amorphous Si93Ta7 oxynitride with 59% N | ML-r²SCAN+rVV10 (remark: a learned potential made the glass) | density 3.36 g/cm³